Estimated by a model fitted to DFT

| crystal | functional | remark | result |
|---|---|---|---|
| Cd(0001)–B-terminated aluminium diboride-type YB₂(0001) interface | ML-predicted r2SCAN+rVV10 | this method has passed no lab check, and failed one on pairs that react | interfacial cleavage energy 2.1 J m-2 |
| CoSi(110) deposited on NdRhO₃(100) | ML-predicted r2SCAN+rVV10 | this method failed a lab check: work of separation | work of separation (WoS) 2.8 J m-2 |
| NiAl(110) deposited on LuVO₄(110) | ML-predicted r2SCAN+rVV10 | this method failed a lab check: work of separation | work of separation (WoS) 0.8 J m-2 |
| ScSi(010) deposited on TiSi₂(001) (Fddd) | ML-predicted r2SCAN+rVV10 | - | work of separation (WoS) 2.6 J m-2 |
| Fm-3m CaS(100) on Fm-3m CsF(100) | ML-predicted r2SCAN+rVV10 | - | work of separation (WoS) 0.7 J m-2 |
| Cu(001) on HfO2(001) (baddeleyite structure) | ML-predicted r2SCAN+rVV10 | this method failed a lab check: a work of adhesion's change between two substrates | interfacial cleavage energy 1.3 J m-2 |
| tetragonal MoO₂(100) deposited on SnS₂(0001) | ML-predicted r2SCAN+rVV10 | this method failed a lab check: work of separation | work of separation (WoS) 0.2 J m-2 |
| NdZn(111) deposited on KF(100) | ML-predicted r2SCAN+rVV10 | this method failed a lab check: work of separation | work of separation (WoS) 0.6 J m-2 |
| Pt(110) deposited on Bi₂OS₂(001) | ML-predicted r2SCAN+rVV10 | this method failed a lab check: work of separation | work of separation (WoS) 1.9 J m-2 |
| VNi₃(112) deposited on Ni₃Sn₄(100) | ML-predicted r2SCAN+rVV10 | - | work of separation (WoS) 3.2 J m-2 |
| PdCoO₂(01-12) deposited on CaNb₂O₄(010) | ML-predicted r2SCAN+rVV10 | this method failed a lab check: work of separation | work of separation (WoS) 1.5 J m-2 |
| Fm-3m PtIn2(111) on Pm-3m TbMg(100) | ML-predicted r2SCAN+rVV10 | - | work of separation (WoS) 2.6 J m-2 |
| YbSi₂(11-20) deposited on Na₂Se(111) | ML-predicted r2SCAN+rVV10 | this method failed a lab check: work of separation | work of separation (WoS) 0.6 J m-2 |
| P-3m1 MgCl2(0001) on R-3 YI3(0001) | ML-predicted r2SCAN+rVV10 | - | work of separation (WoS) 0.2 J m-2 |
| fcc Co(100) deposited on Pt₂Ge(11-21) | ML-predicted r2SCAN+rVV10 | - | work of separation (WoS) 3.7 J m-2 |
| I4/mmm WSi2(110) on P-6m2 MoP(10-10) | ML-predicted r2SCAN+rVV10 | - | work of separation (WoS) 2.5 J m-2 |
| Ag(100) deposited on CdAs₂(110) | ML-predicted r2SCAN+rVV10 | this method failed a lab check: work of separation | work of separation (WoS) 1.2 J m-2 |
| Na₂Te(111) deposited on cubic GaN(110) | ML-predicted r2SCAN+rVV10 | - | work of separation (WoS) 0.9 J m-2 |
| Fm-3m ScS(100) on P63/mmc ZrNi3(10-10) | ML-predicted r2SCAN+rVV10 | - | work of separation (WoS) 2.3 J m-2 |
| Ti₂InN(0001) deposited on BaO₂(001) | ML-predicted r2SCAN+rVV10 | this method failed a lab check: work of separation | work of separation (WoS) 6.6 J m-2 |
| Ta(110) deposited on BaAgP(0001) | ML-predicted r2SCAN+rVV10 | this method failed a lab check: work of separation | work of separation (WoS) 0.8 J m-2 |
| YSe(100) deposited on Cr₂AlC(10-10) | ML-predicted r2SCAN+rVV10 | - | work of separation (WoS) 1.1 J m-2 |
| P-6m2 WC(10-11) on P41212 TeO2(100) | ML-predicted r2SCAN+rVV10 | this method failed a lab check: work of separation | work of separation (WoS) 3.2 J m-2 |
| Pm-3n W(100) on Fd-3m CoAl2O4(100) | ML-predicted r2SCAN+rVV10 | this method failed a lab check: work of separation | work of separation (WoS) 2.8 J m-2 |